Estimates for ideal, clean interfaces

Nd(0001)/4H SiC(0001)A stack
functional: ML-estimated r2SCAN+rVV10
remark: this method failed a lab check: work of separation
work of separation: 4.17 J m-2

CuCl(110)/Ba2HfS4(001) stack
functional: ML-estimated r2SCAN+rVV10
work of separation: 0.57 J m-2

Mn2Au(001)/TmMg(100) stack
functional: ML-estimated r2SCAN+rVV10
work of separation: 2.76 J m-2

RbTmS2(10-14)/RbN3(112) stack
functional: ML-estimated r2SCAN+rVV10
work of separation: 0.42 J m-2

RuO2(100)/Pt3Si(10-1) stack
functional: ML-estimated r2SCAN+rVV10
work of separation: 2.14 J m-2

film of NiAl(110) on Mo2N(001)
functional: ML-estimated r2SCAN+rVV10
remark: this method has passed no lab check, and failed one on pairs that react
work of separation: 3 J m-2

WB(001)/Ti(10-11) stack
functional: ML-estimated r2SCAN+rVV10
work of separation: 5.15 J m-2

MoP2(010)/MgAg(100) stack
functional: ML-estimated r2SCAN+rVV10
work of separation: 2.07 J m-2

P4/mbm Mo3B2(110) on Pm-3m ThTe(110)
functional: ML-estimated r2SCAN+rVV10
work of separation: 3.23 J m-2

P63/mmc MoTe2(0001) on Pnma SrCaGe(001)
functional: ML-estimated r2SCAN+rVV10
work of separation: 0.63 J m-2

ZrMo2(111)/NdMg2(111) stack
functional: ML-estimated r2SCAN+rVV10
work of separation: 3.28 J m-2

BiOBr(001)/Sr2Si(001) stack
functional: ML-estimated r2SCAN+rVV10
work of separation: 0.68 J m-2